Estimates, from a fitted model

# ML-estimated bandgap [electron volts]; ML-estimated bulk modulus [GPa]; ML-estimated melting temperature T_m [K]; ML-estimated formation enthalpy [eV/atom]; ML-estimated shear modulus [gigapascals]
Cd<sub>2</sub>O<sub>7</sub>Ir<sub>2</sub> | 0.07, 200, 1500, -1.05, 70
Mg<sub>6</sub>S<sub>2.5</sub>O<sub>2.5</sub>Se | 4.68, 91, 1900, -2.23, 58
BaZn<sub>2</sub>InP<sub>3</sub> | 0.86, 55, 1400, -0.63, 34
Ag<sub>2</sub>Cd<sub>2</sub>O<sub>3</sub> | 1.90, 96, 1300, -0.78, 19
tetragonal Ba<sub>2</sub>PS<sub>6</sub> (P4<sub>2</sub>/nmc) | 3.18, 32.9, 1200, -1.36, 16
Ce<sub>4</sub>Hf(SeN)<sub>4</sub> | 1.30, 99, 1900, -1.96, 48
Cr(SbSe<sub>2</sub>)<sub>2</sub> | 0.62, 35.8, 970, -0.40, 18
Ag2ZrF2(SO3)2 | 3.53, 37.2, 790, -1.82, 16